Estimated by a model fitted to DFT

Compound & Theory & Remark & W_sep [J/m²] \\
\hline
CaZnF₄(101) [I4₁/a] deposited on FeAs₂(001) [Pnnm] & estimated r2SCAN+rVV10 & - & 0.92 \\
Pm-3m TiRu(100) on I4/mcm TiSb2(101) & estimated r2SCAN+rVV10 & - & 3.43 \\
ZrC(100) [Fm3̄m] deposited on MgBr₂(0001) [P3̄m1] & estimated r2SCAN+rVV10 & this method failed a lab check: work of separation & 0.36 \\
Mg₂V₂O₇(001) [P1̄] deposited on AlSb(110) [F4̄3m] & estimated r2SCAN+rVV10 & - & 0.74 \\
Co(0001) [P6₃/mmc] deposited on BaAgP(101̄0) [P6₃/mmc] & estimated r2SCAN+rVV10 & this method failed a lab check: work of separation & 1.67 \\
Rh(001) on Y2Si2O7(111) (thortveitite structure) & estimated r2SCAN+rVV10 & this method failed a lab check: a work of adhesion's change between two substrates & 1.11 \\
P42/n Nb3Si(100) on Pnma Co2Si(001) & estimated r2SCAN+rVV10 & - & 4.2 \\
Fe(111) [Im3̄m] deposited on HfTe₅(010) [Cmcm] & estimated r2SCAN+rVV10 & - & 1.38 \\
ZrIr₃(100) [Pm3̄m] deposited on SrNb₂O₆(011) [P2₁/c] & estimated r2SCAN+rVV10 & this method failed a lab check: work of separation & 1.08 \\
Bi₂Ru₂O₇(111) [Fd3̄m] deposited on Cu(110) [Fm3̄m] & estimated r2SCAN+rVV10 & - & 1.95 \\
I4/mmm In(001) on I4/mmm Mn2Au(110) & estimated r2SCAN+rVV10 & - & 1.68 \\
Fm-3m Cu(111) on P-3m1 TiSe2(0001) & estimated r2SCAN+rVV10 & - & 1.31 \\
I4/mmm ZrH2(101) on P4/mmm TaRu(101) & estimated r2SCAN+rVV10 & - & 3.29 \\
TaSi₂(101̄1) [P6₄22] deposited on LiI(111) [Fm3̄m] & estimated r2SCAN+rVV10 & this method failed a lab check: work of separation & 0.5 \\
ZrTe₃(001) [P2₁/m] deposited on SrBi₂Ta₂O₉(100) [Cmc2₁] & estimated r2SCAN+rVV10 & this method failed a lab check: work of separation & 0.3 \\
HfMo₂(110) [Fd3̄m] deposited on KCl(100) [Fm3̄m] & estimated r2SCAN+rVV10 & this method failed a lab check: work of separation & 0.86 \\